Surrogate-model predictions for possibly hypothetical materials

When YGa3 in Pm-3m is calculated with ML-r²SCAN, the room-temperature resistivity is 14.9 μΩ cm.

We ran ML-r²SCAN on AlCdSn in F-43m and found that its room-temperature resistivity is 9.9 μΩ cm.

We ran ML-r²SCAN on tetragonal Zr5In4 in P4_12_12 and found that its room-temperature resistivity is 114 μΩ cm.

We ran ML-r²SCAN on Co9BiAs2 in P3 and found that its room-temperature resistivity is 66 μΩ cm.